Estimated by a model fitted to DFT

c-elemental silicon, pair made of a substitutional vanadium atom and a substitutional Sb atom; ML-estimated HSE06; pair binding energy (positive if bound) for n-type limit, EF = Ec: 0.82 eV
ZB gallium(III) arsenide, pair made of an interstitial Cr atom and Te at the As position (Cr_i–Te_As); ML-predicted HSE06 (remark: shallow levels aren't counted); (2+/+) double donor level above the valence band: 0.57 eV